Neural-network predictions for possibly hypothetical materials.

Calculations on V$_{\mathrm{Pd}}$ migration in Ga1 Pd4 Si2 Sn1 (#164) (path: the easiest) with ML-r2SCAN on a learned potential's paths yield a barrier height for migration of 1.50 eV. With ML-r2SCAN+rVV10, we obtain for amorphous Ti-Zn-O (cation ratio Ti:Zn = 64:36) (remark: a learned potential made the glass) a Young's modulus of 113 GPa. Calculations on amorphous Ti-Zr-Ta-O (cation ratio Ti:Zr:Ta = 48:27:25) with ML-r2SCAN+rVV10 (remark: a learned potential made the glass) yield an energy of formation of -3.32 eV/atom. With ML-HSE06, we obtain for H vacancy in C6H4RbBrO3 (P21/c) (remark: further charges may be stable) an acceptor ionization energy (−1/0) of 2.50 eV. With ML-HSE06, we obtain for Co8 K2 Na14 O32 Se7 Te1 (#15) an ε$_∞$ of 3.01. Calculations on amorphous iron-molybdenum-boron (78 at.% Fe, 6 at.% Mo and 16 at.% B) with ML-r²SCAN (remark: a learned potential made the glass) yield a density of 7.64 g/cm³. Calculations on Ag1 Eu1 F8 Zn2 (#97) with ML-r2SCAN and HSE06 yield an ε$_s$ of 8.8. Calculations on a neutral N vacancy in CaSiN2 (R-3m) (N-rich) with ML-r²SCAN yield a formation enthalpy of 4.12 eV. With ML-r²SCAN, we obtain for Cu1 Ge3 La4 (#25) a G of 30.5 GPa. With ML-r2SCAN+rVV10, we obtain for F7 Ge1 Ta1 (#11) a hole effective mass of 4.4 m_e. With ML-r2SCAN with HSE06 band edges, we obtain for Mo$_2$N in contact with 6H-SiC(000$\bar{1}$) (remark: this method failed a lab check) an n-type Schottky barrier of 1.35 eV. Calculations on C$_{15}$H$_{16}$BrNO$_3$ (#4) with ML-r2SCAN+rVV10 yield a conduction-band effective mass of 7.8 m_e.